Machine-learning estimates, not calculations

According to ML-estimated HSE06, a $\mathrm{Y_{Sn}}$-$\mathrm{Cr_{i}}$ pair in tetragonal rutile SnO$_{2}$ (remark: shallow levels aren't counted) has a (+3/+2) charge transition level above the VBM of 0.01 eV.

According to ML-predicted HSE06, a $\mathrm{C_{i}}$-$\mathrm{O_{i}}$ pair in β-Si$_{3}$N$_{4}$ (remark: shallow levels aren't counted) has a (-1/-2) charge transition level above the VBM of 3.53 eV.

At the ML-predicted HSE06 level, a substitutional K impurity at the Zn site neighboring a substitutional N impurity at the O site in ZnO (remark: shallow levels aren't counted) shows a (+2/-1) charge transition level above the VBM of 1.19 eV.

According to ML-HSE06, a $\mathrm{F_{O}}$-$\mathrm{Mn_{Zr}}$ pair in HfZrO$_{4}$ (space group Pc) (ordered arrangement of the alloy atoms) (remark: shallow levels aren't counted) has a (0/-1) charge transition level above the VBM of 2.57 eV.

According to estimated HSE06, a $\mathrm{N_{O}}$-$\mathrm{Cu_{i}}$ pair in low quartz (SiO$_{2}$) (remark: shallow levels aren't counted) has a (0/-2) charge transition level above the VBM of 6.98 eV.

At the surrogate HSE06 level, a $\mathrm{As_{O}}$-$\mathrm{Fe_{Al}}$ pair in α-Al$_{2}$O$_{3}$ (remark: shallow levels aren't counted) shows a (+1/0) charge transition level above the VBM of 2.58 eV.

According to ML-estimated HSE06, a defect pair of the Fe interstitial and the vanadium interstitial in monoclinic ZrO$_{2}$ (space group P2$_{1}$/c) (remark: shallow levels aren't counted) has a (0/-1) charge transition level above the VBM of 4.69 eV.

At the ML-HSE06 level, a $\mathrm{Pd_{Si}}$-$\mathrm{S_{Si}}$ pair in Si-I (remark: shallow levels aren't counted) shows a (+2/+1) charge transition level above the VBM of 0.24 eV.

According to ML-estimated HSE06, K on Hf's site next to interstitial H in monoclinic HfO2 (space group P21/c) (remark: shallow levels aren't counted) has a (-2/-4) charge transition level above the VBM of 4.7 eV.

At the estimated HSE06 level, a $\mathrm{Ba_{Ga}}$-$\mathrm{Ge_{In}}$ pair in InGaZnO$_{4}$ (space group P2/m) (ordered arrangement of the alloy atoms) (remark: shallow levels aren't counted) shows a (+1/0) charge transition level above the VBM of 0.99 eV.

At the ML-estimated HSE06 level, Si on Ga's site next to Zr on Ga's site in zinc-blende GaP (space group F-43m) (remark: shallow levels aren't counted) shows a (+1/0) charge transition level above the VBM of 1.76 eV.

According to ML-estimated HSE06, a $\mathrm{W_{Ga}}$-$\mathrm{Y_{Ga}}$ pair in wurtzite GaN (remark: shallow levels aren't counted) has a (+1/0) charge transition level above the VBM of 2.9 eV.